A machine-learned model estimated all of the following values to approximate the stated functional; they are not calculations or measurements. Some random noise has been added.

Within ML-predicted r2SCAN meta-GGA, the relaxed separation energy per unit area for the interface between Cu(111) and lithium metasilicate-type Li2SiO3(100) containing boron at a coverage of 0.38 ML (remark: not checked against measurements) comes to about 0.7 J/m^2.
ML-predicted r2SCAN meta-GGA puts the relaxed adhesion energy (work per area to split the interface, minimized over which surface keeps the impurity) for the Sb(0001)/Hf-terminated aluminium diboride-type HfB2(0001) interface with nitrogen at a dose of 1.4e15 cm^-2 (remark: not checked against measurements) at about 0.33 J/m^2.
Within the ML-predicted r2SCAN+rVV10 approximation, the relaxed work of adhesion for the Cu(001)/C-terminated tungsten carbide-type WC(0001) interface after the addition of 4.9 atoms of hydrogen per square nanometre (remark: this method has passed no lab check, and failed one on pairs that react) takes the value 2.99 J/m^2.
In ML-predicted r2SCAN+rVV10, the separation energy per unit area (after relaxation, impurity kept on the side that minimizes the energy) associated with the Ag(111)/rock salt-type TiN(110) stack with a sheet density of 7.9e14 carbon atoms per cm² between the layers (remark: this method has passed no lab check, and failed one on pairs that react) is 1.9 J/m^2.
